Estimates, from a fitted model

# ML-estimated bandgap [eV]; ML-estimated high-frequency dielectric constant; ML-estimated static dielectric constant; ML-estimated rigidity modulus [GPa]; ML-estimated enthalpy of formation [eV/atom]
K2 O2 Zn1: 3.73 2.87 8.8 19 -1.60
TlInGeS1.2Te2.8: 1.15 8.9 20.4 11 -0.37
Ag$_3$P$_{0.75}$Nb$_{0.25}$S$_4$: 2.19 6.1 9.4 12 -0.33
Cs$_{2.64}$K$_{0.36}$SbS$_4$: 2.82 3.66 7.8 6.2 -1.10
I4O: 1.18 7.4 7.8 5.8 -0.15
Sn$_{0.95}$Hf$_{0.05}$S$_2$: 2.09 6.9 14.2 21 -0.57
KPr0.1Nd0.9SiS4: 3.44 4.81 11.4 16 -1.67
Ba$_4$Sb$_3$Te$_8$Cl: 0.85 11.7 37.9 17 -1.14
Mg3Fe2S5: 1.72 6.0 13.1 32 -1.21
InS$_{0.8}$Te$_{0.2}$: 1.51 9.2 17.7 19 -0.61
Cu$_{0.3}$Ni$_{0.7}$O: 2.01 5.8 12.0 72 -1.13
Ga$_2$Nb$_3$Te$_5$: 0.31 14.8 17.5 32 -0.56
B$_{12}$In: 1.59 8.5 15.9 160 0.01
tetragonal Fe$_{0.05}$Pt$_{0.95}$O (P4$_2$/mmc): 0.99 10.3 14.0 51 -0.49
Sr$_{8.007}$Si$_{2.043}$Bi$_{7.949}$S$_{0.05}$Se$_{23.95}$: 0.84 10.8 47.3 20 -1.08
Pr$_3$MoBr$_3$O$_6$: 2.82 4.44 15.8 36 -2.90
Na2AgBiSe3 (P21/c): 0.98 8.7 31.2 15 -0.68
Ni$_2$KBBr$_2$O$_3$: 3.49 3.02 5.2 16 -1.66
SiP$_4$Zn$_2$Sn: 1.93 9.5 11.7 47 -0.33
HoFeSe3: 0.56 10.9 19.9 29 -1.22
Bi2Br0.75Cl0.25IO2: 1.82 6.9 38.7 21 -1.11
CuGd$_2$S$_4$: 1.58 7.8 17.1 33 -1.79
SnY$_{12}$O$_{20}$: 5.53 3.59 13.0 67 -3.76
Ga0.25B0.75H3 (R-3c): 6.88 2.53 4.67 5.2 0.01